ML-DD-RSH-CAM gives a praseodymium-on-strontium substitution in SrSnP2 (space group R3m, no. 160) (remark: further charges may be stable; 4f levels left out) a donor level (0/+) above E_v of 0.78 eV.
ML-r²SCAN with HSE06's shift predicts that amorphous S-Si-Sb (21 at.% Si and 19 at.% Sb, balance S) (remark: a learned potential made the glass; this method failed a lab check) has an estimated Tauc gap of 1.91 eV.
ML-DFT (r2SCAN) predicts that the (102) facet of Mg2BaH6 (space group P4/mmm, no. 123) (from the bulk band edges) has an ionization potential (IP) of 5.40 eV.
ML-r²SCAN+rVV10 gives MgPdLa2 (space group R3m, no. 160) a bulk elastic modulus of 39.9 GPa.
ML-r²SCAN with HSE06 band edges gives O vacancy in Lu2O3 (space group Ia-3) (remark: further charges may be stable) an acceptor ionization energy (-/0) of 5.43 eV.
ML-r²SCAN+rVV10 gives amorphous S-Ga-Se-Sb (31 at.% Ga, 17 at.% Se and 12 at.% Sb, balance S) (remark: a learned potential made the glass) a Young's modulus of 35.2 GPa.
ML-r²SCAN+rVV10 predicts that ZrAg8Te6 (space group R-3, no. 148) has an enthalpy of formation of -0.23 eV atom⁻¹.
ML-r²SCAN with HSE06 band edges predicts that an oxygen-on-nitrogen substitution in BiCa3N (space group Pm-3m, no. 221) (in the growth that favours it most) (remark: further charges may be stable) has a formation energy with the Fermi level at midgap of -0.64 eV.
ML-DFT (r2SCAN) predicts that 6H-SiC (0001) covered by GdB2 has an interface energy per unit area of 1.54 J/m2.
ML-r²SCAN+rVV10 gives amorphous Se-Te-Ge-In (18 at.% Te, 11 at.% Ge and 5 at.% In, balance Se) (remark: a learned potential made the glass) an energy of formation from the elements of -0.08 eV atom⁻¹.
ML-r²SCAN+rVV10 gives YGdSe3 (space group Ibca, no. 73) (remark: without LO-TO splitting) a highest optical phonon frequency at Γ of 211 cm^-1.
ML-DFT (r2SCAN) gives WNiSrBaO6 (space group P-1, no. 2) a bulk elastic modulus of 147 GPa.